Approximate values: calculated results with some random noise added.

The entry for HfSe2 on GaSe (remark: this method failed a lab check: barrier for holes) records the approximate r2SCAN+rVV10 with HSE06 band edges valence band offset E_v(bottom layer) − E_v(top layer) as -0.7 eV.
In approximate r2SCAN+rVV10 with HSE06 band edges, the valence band offset E_v(bottom layer) − E_v(top layer) associated with a bilayer with arsenene on top of SnSe (remark: this method failed a lab check: barrier for holes) is about 0.76 eV.
The predicted valence band offset E_v(bottom layer) − E_v(top layer) for a bilayer with In2Se3-tet on top of ZrS₃ (remark: this method failed a lab check: barrier for holes), using approximate r2SCAN+rVV10 with HSE06 band edges, is -1.0 eV.
Approximate r2SCAN+rVV10 with HSE06 band edges predicts the valence band offset E_v(bottom layer) − E_v(top layer) for a bilayer with PbBi₂Te₄ on top of Bi₂Te₂S (remark: this method failed a lab check: barrier for holes) to be about -0.17 eV.
This section concerns MoTeS on HfSe2 (remark: this method failed a lab check: barrier for holes), whose valence band offset E_v(bottom layer) − E_v(top layer) in approximate r2SCAN+rVV10 with HSE06 band edges is 0.05 eV.
For reference, the approximate r2SCAN+rVV10 with HSE06 band edges valence band offset E_v(bottom layer) − E_v(top layer) for MoTeSe on MoSe2 (remark: this method failed a lab check: barrier for holes) is 0.32 eV.
In approximate r2SCAN+rVV10 with HSE06 band edges, the valence band offset E_v(bottom layer) − E_v(top layer) associated with a bilayer with GaTe on top of HfSSe (remark: this method failed a lab check: barrier for holes) is -0.59 eV.
For the valence band offset E_v(bottom layer) − E_v(top layer) for a bilayer with MoSeS on top of HfSeS (remark: this method failed a lab check: barrier for holes), the approximate r2SCAN+rVV10 with HSE06 band edges value is -0.02 eV.
According to approximate r2SCAN+rVV10 with HSE06 band edges, the valence band offset E_v(bottom layer) − E_v(top layer) for BiClTe on GaS (remark: this method failed a lab check: barrier for holes) equals about -0.29 eV.
Note on a bilayer with BN on top of SnO (remark: this method failed a lab check: barrier for holes): valence band offset E_v(bottom layer) − E_v(top layer) with approximate r2SCAN+rVV10 with HSE06 band edges is 0.6 eV.
The table lists the approximate r2SCAN+rVV10 with HSE06 band edges valence band offset E_v(bottom layer) − E_v(top layer) for PtO2 on WSi2N4 (remark: this method failed a lab check: barrier for holes) as 2.68 eV.
The valence band offset E_v(bottom layer) − E_v(top layer) that approximate r2SCAN+rVV10 with HSE06 band edges assigns to a bilayer with WTeS on top of WTeSe (remark: this method failed a lab check: barrier for holes) is about 0.29 eV.
Here the valence band offset E_v(bottom layer) − E_v(top layer) for MoSeTe on Mo0.75W0.25S2 (remark: this method failed a lab check: barrier for holes) is given by approximate r2SCAN+rVV10 with HSE06 band edges as -1.47 eV.
Entry for Mg(OH)2 on MoSe2 (remark: this method failed a lab check: barrier for holes): approximate r2SCAN+rVV10 with HSE06 band edges valence band offset E_v(bottom layer) − E_v(top layer) = about -0.12 eV.
In approximate r2SCAN+rVV10 with HSE06 band edges, the valence band offset E_v(bottom layer) − E_v(top layer) associated with a bilayer with MoTeSe on top of PbI₂ (remark: this method failed a lab check: barrier for holes) is about -0.8 eV.
This section concerns a bilayer with AlOCl on top of Mo₀.₇₅W₀.₂₅S₂ (remark: this method failed a lab check: barrier for holes), whose valence band offset E_v(bottom layer) − E_v(top layer) in approximate r2SCAN+rVV10 with HSE06 band edges is 2.74 eV.
Here the valence band offset E_v(bottom layer) − E_v(top layer) for a bilayer with LaOCl on top of ZrNCl (remark: this method failed a lab check: barrier for holes) is given by approximate r2SCAN+rVV10 with HSE06 band edges as about 0.64 eV.
In the case of a bilayer with MoSTe on top of WSe₂ (remark: this method failed a lab check: barrier for holes), the valence band offset E_v(bottom layer) − E_v(top layer) from approximate r2SCAN+rVV10 with HSE06 band edges is about -0.7 eV.
